compound & symmetry & case & theory & remark & result \\
\hline
C4H14O6Nb2Sn & P21/c, no. 14 & - & ML-r2SCAN+rVV10 & - & B0 17.0 GPa \\
Li4TeGe5 & P1, no. 1 & - & ML-r2SCAN & - & optical dielectric constant calculated with r2SCAN 14.4 \\
NaLiLa8Au2O16 & Pmmm, no. 47 & - & ML-r2SCAN & - & high-frequency dielectric constant 4.52 \\
amorphous Zr0.75Al0.25O1.88 & - & - & ML-r2SCAN with HSE06's shift & a learned potential made the glass; this method failed a lab check & estimated Tauc gap 5.21 eV \\
tetragonal HgCdTe2(001) [zincblende (100)] covered by tetragonal WSi2(101) & - & - & ML-r2SCAN+rVV10 with HSE06 band edges & this method failed a lab check & n-type SBH -0.29 eV \\
SrB2Te4 & Cc & (010) surface & ML-r2SCAN+rVV10 & - & ionization energy 5.12 eV \\
ReRuGeSi2 & I4mm, no. 107 & - & ML-r2SCAN, quasi-harmonic to first order & - & direction-averaged linear expansion coefficient αL(300 K) computed with the r2SCAN functional 7.3 ppm/°C \\
amorphous Ta2Zr2O9/monolayer MoS2 interface & - & - & ML-r2SCAN with hybrid band edges & a learned potential made the glass; this method failed a lab check & electron injection barrier 1.42 eV \\
Zn(0001) on HfO2(111) (baddeleyite structure) & - & - & ML-r2SCAN+rVV10 with HSE06 band edges & - & n-type SBH 1.50 eV \\
Au4MoO4 & P21/c, no. 14 & - & ML-r2SCAN & - & E_form -0.85 eV/atom \\
Y2Cu2Sn & P4/mbm & - & ML-r2SCAN & - & intraband plasma frequency 3.83 eV \\
B2H3C8N2Cl2F5 & P21/c, no. 14 & - & ML-r2SCAN+rVV10 & - & modulus of rigidity 6.1 GPa \\
CoAl(110) deposited on CaCO3(10−14) & - & - & ML-r2SCAN+rVV10 with HSE06 band edges & - & n-type SBH 3.53 eV \\
NiCuCa2 & I4/mmm, no. 139 & - & ML-r2SCAN & - & intraband plasma frequency 4.54 eV \\
Cu2MgPTe4 & I-42m, no. 121 & neutral Cu monovacancy, Cu-rich regime & ML-r2SCAN+rVV10 & - & formation enthalpy 0.28 eV \\
amorphous Ge52Zr36Ba12 oxide & - & - & ML-r2SCAN with HSE06's shift & a learned potential made the glass; this method failed a lab check & estimated Tauc gap 5.17 eV \\
film of Re on GaN(10-10) & - & - & ML-r2SCAN with HSE06 band edges & this method failed a lab check & n-type SBH 1.01 eV \\
amorphous silicon yttrium oxynitride (Y/(Si+Y) = 0.2, N/(N+O) = 0.48) & - & - & ML-r2SCAN+rVV10 & a learned potential made the glass & material density 3.33 g/cm³ \\
CaSc2Be4ZnN6 & P63/mmc, no. 194 & temperature: 300 K & ML-r2SCAN & - & monoisotopic lattice thermal conductivity 13.5 W/(m K) \\
Mg3Y2O6 & I4/mmm, no. 139 & O monovacancy, growth conditions giving the lowest defect formation energy & ML-r2SCAN with HSE06 band edges & further charges may be stable & formation energy with the Fermi level at midgap -1.55 eV \\
amorphous Li0.7Ge0.3O0.95 & - & - & ML-r2SCAN & a learned potential made the glass & εs 8.7 \\
interface between PtSc and amorphous ZrO2 & - & - & ML-r2SCAN & a learned potential made the glass & unrelaxed interfacial separation energy per unit area 3.35 J/m² \\
SrAu2S2 & I41/amd & P on S's site & ML-r2SCAN+rVV10 with HSE06 band edges & further charges may be stable & (0/-) defect level above the top of the valence band 0.95 eV \\
PtAu2Te6 & C2/m, no. 12 & - & ML-r2SCAN+rVV10 & - & E_form -0.14 eV/atom \\
Pm-3m NiAl(110) on Pnma Sb2S3(100) & - & - & ML-r2SCAN+rVV10 with HSE06 band edges & this method failed a lab check & n-type SBH 0.64 eV \\
TiMnSi2 & Pbam, no. 55 & (111) surface & ML-r2SCAN & - & electron work function 4.22 eV \\
Cs3KFe4O8 & P21/c, no. 14 & - & ML-r2SCAN & - & high-frequency dielectric constant 3.77 \\
Dion–Jacobson CsLaTa2O7 & - & - & ML-r2SCAN+rVV10 & - & modulus of rigidity 50 GPa \\
monolayer WSi2N4 in contact with graphite & - & - & ML-r2SCAN+rVV10 & - & unrelaxed separation energy per unit area 0.35 J/m² \\
amorphous Al0.49B0.26Mg0.25O1.38 & - & - & ML-r2SCAN+rVV10 & a learned potential made the glass & formation energy -2.99 eV/atom \\
Pd8H7N3OSe & P21/c, no. 14 & - & ML-r2SCAN+rVV10 & - & estimated VBM–CBM gap 0.00 eV \\
tetragonal Cu2ZnGeS4(110)/tetragonal CdZnTe2(100) [zincblende (110)], fit 3 & - & - & ML-r2SCAN+rVV10 with HSE06 band edges & - & valence-band edge of Cu2ZnGeS4 above that of CdZnTe2 -0.42 eV \\